These calculated values have been blurred a little, so none is exact.

For the CBO (MoO$_{3}$ − Ho$_{2}$O$_{3}$) of orthorhombic MoO$_{3}$(100) on bixbyite Ho$_{2}$O$_{3}$(100) (remark: 4f levels left out), approximate r²SCAN+rVV10 with HSE06 band edges yields -2.2 eV.
Using approximate r²SCAN (VASP, relaxed, k points: 6), we find that the change in electron Schottky barrier height for As_Si at the a-Mo$_{0.33}$Si$_{0.67}$/Si contact (plane 5, site 1, 4 Si neighbours, sample 1) is -0.72 eV.
The approximate r²SCAN number for the segregation energy from bulk Si$_{0.75}$Ge$_{0.25}$ of the Si-on-Si$_{0.75}$Ge$_{0.25}$(001) heterojunction with Sb incorporated on an interfacial Ge or Si lattice site (0.83×10¹⁴ atoms/cm²) (remark: the alloy is an ordered stand-in) is about 0.02 eV.
Property: (+2/+1) level relative to the valence band maximum; system: the Mg$_{\mathrm{In}}$–Si$_{\mathrm{In}}$ pair in bixbyite In$_{2}$O$_{3}$ (Ia$\bar{3}$) (remark: the host may rearrange around Mg_In–Si_In(+2)); approximate HSE value: 0.66 eV.
Estimated acceptor ionization energy (0/-1) for the Vac$_{\mathrm{B}}$–H$_{\mathrm{i}}$ pair in hexagonal BN (approximate HSE): 2.1 eV.
